{"formula": "CaCr(PO4)2", "sg": "P-3", "xc": "ML-r2SCAN+U", "electron effective mass along the c axis [mₑ]": 5.1}
{"formula": "Na2Li3AgPb4Cl14", "sg": "P6_1", "xc": "ML-r2SCAN+rVV10", "electron effective mass along the c axis [mₑ]": 1.35}
{"formula": "BaTa2O3(PO4)2", "sg": "R-3m", "xc": "ML-r2SCAN", "electron effective mass along the c axis [mₑ]": 6.2}
{"formula": "Mg2PBr", "sg": "I4_1/amd", "xc": "ML-r2SCAN", "electron effective mass along the c axis [mₑ]": 0.42}
{"formula": "HfPtO4", "sg": "I4_1/amd", "xc": "ML-r2SCAN", "electron effective mass along the c axis [mₑ]": 1.53}
{"formula": "K2MnCl4F2", "sg": "C2/m", "xc": "ML-r2SCAN+U", "electron effective mass along the c axis [mₑ]": 3.4}
{"formula": "FrNaBr2", "sg": "R-3m", "xc": "ML-r2SCAN+rVV10", "electron effective mass along the c axis [mₑ]": 0.35}
{"formula": "CsMn2SnS2", "sg": "Pnna", "xc": "ML-r2SCAN+rVV10", "electron effective mass along the c axis [mₑ]": 2.56}
{"formula": "Rb2SeOF4", "sg": "Cmcm", "xc": "ML-r2SCAN", "electron effective mass along the c axis [mₑ]": 3.7}
{"formula": "MnIn2HfS6", "sg": "R3", "xc": "ML-r2SCAN", "electron effective mass along the c axis [mₑ]": 1.11}
{"formula": "SiTe2O6", "sg": "R-3m", "xc": "ML-r2SCAN", "electron effective mass along the c axis [mₑ]": 3.2}
{"formula": "TlNbI3Br2Cl", "sg": "Cc", "xc": "ML-r2SCAN+rVV10", "electron effective mass along the c axis [mₑ]": 0.98}
{"formula": "SrCaAg2P2", "sg": "P-3m1", "xc": "ML-r2SCAN", "electron effective mass along the c axis [mₑ]": 1.62}
{"formula": "KRb7Sn8F40", "sg": "C2/m", "xc": "ML-r2SCAN", "electron effective mass along the c axis [mₑ]": 0.75}
{"formula": "MgIrAs2O6", "sg": "R3", "xc": "ML-r2SCAN+U", "electron effective mass along the c axis [mₑ]": 5.4}
{"formula": "Ag2MgHfO4", "sg": "C2/m", "xc": "ML-r2SCAN", "electron effective mass along the c axis [mₑ]": 0.45}